Estimated by a model fitted to DFT

Compound	Symmetry	System	Functional	Result
CuAu-I ordered InGaAs2	P-4m2	Sb on Ga's site next to interstitial Na, an ordered alloy	ML-estimated DFT-HSE06	binding energy (neutral defects, isolated defects minus complex) -0.22 eV
bixbyite In2O3	#206	Ba atom occupying an In lattice site complexed with a Si atom occupying an In lattice site (BaIn–SiIn)	estimated DFT-HSE06	binding energy (Fermi level at the host's own trapped hole's level, isolated defects minus complex) 0.92 eV
wurtzite BeO	-	Mo atom occupying a Be lattice site complexed with an Y atom occupying a Be lattice site (MoBe–YBe)	ML-DFT-HSE06	binding energy (neutral defects, isolated defects minus complex) 1.9 eV
β-Si3N4	-	Al atom occupying a Si lattice site complexed with an As atom occupying a N lattice site (AlSi–AsN)	estimated DFT-HSE06	binding energy (Fermi energy at mid-gap, isolated defects minus complex) -0.24 eV
4H-SiC	#186	B atom occupying a Si lattice site complexed with a Mg atom occupying a Si lattice site (BSi–MgSi)	ML-estimated DFT-HSE06	binding energy (B_Si⁻ + Mg_Si⁻ ⇌ (B_Si–Mg_Si)²⁻, isolated defects minus complex) -0.02 eV
α-SnO	#129	C atom occupying an O lattice site complexed with a C atom occupying an O lattice site (CO–CO)	ML-predicted DFT-HSE06	binding energy (C_O⁰ + C_O⁴⁺ ⇌ (C_O–C_O)⁴⁺, isolated defects minus complex) 2.39 eV
monoclinic HfO2	P21/c	C on Hf's site next to Na on Hf's site	ML-predicted DFT-HSE06	binding energy (Fermi energy at the conduction band edge, isolated defects minus complex) -1.53 eV
cubic GaSb	-	Al atom occupying a Ga lattice site complexed with a Sn atom occupying a Ga lattice site (AlGa–SnGa)	ML-predicted DFT-HSE06	binding energy (Al_Ga⁰ + Sn_Ga⁺ ⇌ (Al_Ga–Sn_Ga)⁺, isolated defects minus complex) 0 eV
α-quartz SiO2	#154	interstitial Cr complexed with interstitial K (Cr_i–K_i)	estimated DFT-HSE06	binding energy (Cr_i⁰ + K_i⁻ ⇌ (Cr_i–K_i)⁻, isolated defects minus complex) 1.03 eV
zinc-blende GaP	F-43m	Be on Ga's site next to C on P's site	surrogate DFT-HSE06	binding energy (neutral defects, isolated defects minus complex) -0.41 eV
monoclinic ZrO2	#14	oxygen–zirconium divacancy (VO–VZr)	estimated DFT-HSE06	binding energy (V_O²⁺ + V_Zr⁰ ⇌ (V_O–V_Zr)²⁺, isolated defects minus complex) 1.03 eV
2H-MoS2	P63/mmc	Sc on Mo's site next to Ti on Mo's site	ML-estimated DFT-HSE06	binding energy (Sc_Mo²⁻ + Ti_Mo⁻ ⇌ (Sc_Mo–Ti_Mo)³⁻, isolated defects minus complex) -0.63 eV
ordered Hf0.5Zr0.5O2	#7	Al atom occupying a Hf lattice site complexed with a Mn atom occupying a Zr lattice site (AlHf–MnZr), ordered alloy	surrogate DFT-HSE06	binding energy (Al_Hf⁰ + Mn_Zr²⁺ ⇌ (Al_Hf–Mn_Zr)²⁺, isolated defects minus complex) 0.64 eV
C	#227	substitutional Fe impurity complexed with interstitial H (Fe_C–H_i)	estimated DFT-HSE06	binding energy (Fe_C⁰ + H_i⁰ ⇌ (Fe_C–H_i)⁰, isolated defects minus complex) 1.65 eV
ZB GaAs	-	Be atom occupying a Ga lattice site complexed with a Te atom occupying an As lattice site (BeGa–TeAs)	ML-estimated DFT-HSE06	binding energy (Fermi energy at mid-gap, isolated defects minus complex) 0.48 eV
wurtzite GaN	#186	Ba atom occupying a Ga lattice site complexed with a La atom occupying a Ga lattice site (BaGa–LaGa)	estimated DFT-HSE06	binding energy (neutral defects, isolated defects minus complex) 0.32 eV